Machine-learned estimates follow: all values approximate what the named method would give, and none is a calculation or measurement. Some random noise has been added.

Note on Sb(0001)/CoSi(001) with 9.4e14 C atoms per square centimetre between film and substrate (remark: not checked against measurements): relaxed work of separation (cost per unit area of detaching the film, with the impurity on the more favourable face) with surrogate r2SCAN is 0.28 J m⁻².
Entry for Sb(0001) on Hf-terminated HfB2(0001) with S at 1.00 monolayer coverage where the two meet (remark: not checked against measurements): surrogate r2SCAN interfacial work of separation = about 0.0 J m⁻².
The relaxed work of separation (cost per unit area of detaching the film, with the impurity on the more favourable face) that surrogate r2SCAN assigns to the interface between Ta(110) and Ti5Si3(10-10) containing Cr at a coverage of 1 ML (remark: not checked against measurements) is 4.34 J m⁻².
We report the surrogate r2SCAN relaxed work of adhesion for the Pd(111)/α-cristobalite-type SiO2(101) boundary decorated with a sheet density of 2.4e14 N atoms per cm² (remark: not checked against measurements) as about 0.1 J m⁻².
For the Co(0001)/TiN(110) stack with B at a coverage of 0.17 ML between the layers (remark: not checked against measurements), surrogate r2SCAN gives the separation energy per unit area (after relaxation, impurity kept on the side that minimizes the energy) as 4.2 J m⁻².
The table lists the surrogate r²SCAN+rVV10 impurity-modified work of separation for an interface holding 1.0e15 Cl atoms per square centimetre between Ag(001) and Ta-terminated Ta2B(001) (remark: this method has passed no lab check, and failed one on pairs that react) as about 0.5 J m⁻².
The surrogate r²SCAN+rVV10 result for the separation energy per unit area (after relaxation, impurity kept on the side that minimizes the energy) of Pd(111) bonded to TiN(001) with a sheet density of 6.7e14 N atoms per cm² in between (remark: this method has passed no lab check, and failed one on pairs that react) is 2.2 J m⁻².
The value we adopt for the surrogate r2SCAN relaxed separation energy per unit area of the TiN(001)/ε-TaN-type TaN(10-11) boundary decorated with an amount of F equivalent to 0.17 ML (remark: not checked against measurements) is about 0.5 J m⁻².
Our surrogate r2SCAN estimate of the work of separation (relaxed separated slabs minus the joined interface, per unit area, with the impurity on its preferred side) for the Sn(100)/Hf-terminated SrHfO3(101) interface with 0.25 ML of N (remark: not checked against measurements) is 0.34 J m⁻².
